These calculated values have been blurred a little, so none is exact.

Note that the approximate r2SCAN free energy of segregation to grain boundaries for Mo with C in solid solution (500 K) is -2.14 eV.
Our approximate HSE06 estimate of the binding energy (positive if they attract) (Fermi level at mid-gap) for a Ca–S defect pair (Ca(Ga)–S(N)) in wurtzite GaN (#186) is about 0.6 eV.
What does approximate r2SCAN+rVV10 with HSE06 band edges give for the electron barrier from the lower sheet into the upper of a vertical BiBrTe/MoSi2N4 heterostructure of monolayers? -1.13 eV.
In approximate r2SCAN (VASP, relaxed), the shift of the electron barrier associated with substitutional B on Ge site 3 of plane 4, with 1 Ge and 3 Si nearest neighbors, in sample 2 of an amorphous Ti0.50(Si,Ge)0.50 contact to Si0.5Ge0.5 is about 0.57 eV.
For a system consisting of the InAs/GaSb(001) interface, the approximate r2SCAN valence band offset (InAs less GaSb) is about -0.4 eV.
The predicted activation energy of diffusion for migration of the Re(Al)–Vac(Al) pair in fcc Al (#225) (remark: The lowest form has the vacancy as far from the guest as the definition allows, so they may repel, and be kept together only by the definition), using approximate r2SCAN, is about 3.80 eV.
The approximate HSE06 functional places the transition level above valence band (+1/-1) for a N–O defect pair (N(i)–O(i)) in Si-I at about 1.0 eV.
